This document contains no calculations or measurements, only machine-learned estimates of what each named method would give. Some random noise has been added.

We report the ML-estimated HSE06 capture energy (drop in energy on adding one neutral interstitial to the neutral cluster) for a vacancy whose nearest neighbours include two As in α-germanium with vanadium at an interstitial site attached as 2.65 eV.
[ML-estimated r2SCAN+rVV10] The relaxed separation work for the Ru(0001)-on-β-silicon nitride-structured Si₃N₄(101̄0) interface carrying nitrogen at an areal density of 3.4 nm^-2 (remark: this method failed its lab check) is 2.0 J/m².
Based on ML-estimated r2SCAN, the film-substrate work of separation (including relaxation, with the impurity remaining on the surface where it is more stable) for La(001) in contact with YF₃(010) across an interface containing hydrogen at an areal density of 8.4 nm^-2 (remark: not checked against measurements) is estimated at 0.7 J/m².
For an interstitial zinc atom attached to a monovacancy with three Bi substituted in its first shell in Si (remark: all defects neutral), ML-estimated HSE06 gives the incremental interstitial binding energy as 2.9 eV.
[ML-estimated HSE06] The E_bind (neutral pair from neutral constituents, positive = bound) for copper at an interstitial site paired with oxygen-site chlorine in cubic Y₂O₃ is -0.4 eV.
The ML-estimated r2SCAN value of the segregation energy (negative when the best interface site is more stable than a site inside the semiconductor) for silicon on the Ge sublattice at the interface of Ge(110) with an overlayer of CuAl₂ (relaxed from COD 9012196) (remark: an idealized interface) is 0.1 eV.
Note on a single nickel interstitial where HfOs meets Si(110) (remark: an idealized interface): interface segregation energy with ML-estimated r2SCAN is -1.9 eV.
What does ML-estimated HSE06 give for the association energy for neutral defects (positive if bound) of the Sb_Al–Si_O pair in rhombohedral perovskite lanthanum aluminate? 3.9 eV.
With the ML-estimated HSE06 functional, the binding energy (positive if they attract) (between neutral defects) for Zn on B's site next to interstitial O in hexagonal BN works out to 1.4 eV.
The binding energy Eb for neutral defects (energy released on pairing) for Sb on O's site next to interstitial Cr in monoclinic ZrO2 (P21/c), according to ML-estimated HSE06, is about 2.6 eV.
For a system consisting of a single selenium atom replacing Ge at the plane of contact between Gd₅Si₃ and Ge(111) (remark: an idealized interface), the ML-estimated r2SCAN bulk-to-interface transfer energy (dopant energy at the best interface site minus that in the semiconductor) is about -4.3 eV.
If ML-estimated r2SCAN+rVV10 is used for Ru(0001) on α-cristobalite-structured SiO₂(101) with carbon at 1/2 monolayer coverage trapped beneath the film (remark: this method failed a lab check: a work of adhesion's change between two substrates), the resulting relaxed film-substrate work of separation is 0.4 J/m².
For a system consisting of a single selenium atom replacing Ge where MoNi₄ meets Ge(100) (remark: an idealized interface), the ML-estimated r2SCAN minimum segregation energy (interface minus semiconductor interior, at the most favourable site) is -1.8 eV.
Density functional theory with ML-estimated HSE06 puts the pair binding energy (positive means attraction) for neutral defects for interstitial Ru next to interstitial Zn in wurtzite ZnO (P63mc) at about 0.56 eV.
We consider a pair made of bismuth incorporated on the gallium sublattice and cobalt at an interstitial site in gallium antimonide-I, for which the ML-estimated HSE06 binding energy (positive if they attract) (between neutral defects) is 0.80 eV.
For the dopant segregation energy (positive if the dopant prefers the semiconductor interior to every interface site) for copper at an interstitial site in the interfacial region of LaGe (relaxed from COD 7222537)/Si(110) (remark: an idealized interface), the ML-estimated r2SCAN value is about -1.4 eV.
For the Tl/Ge(110) heterointerface hosting a single phosphorus atom replacing Ge (remark: an idealized interface), the interface segregation energy expected from ML-estimated r2SCAN is -1.2 eV.
For a system consisting of the dopant-decorated vacancy Sb3NV in silicon-I, the ML-estimated HSE06 full dissociation energy (cost of separating the cluster into a vacancy and individual dopants, all neutral) is about 7.2 eV.
